Machine-learning estimates, not calculations

When orthorhombic Nb$_3$B$_4$(001) on top of orthorhombic Ag$_3$Sn(100) is calculated with ML-estimated r2SCAN+rVV10, the work of separation (WoS) is 2.96 J/m².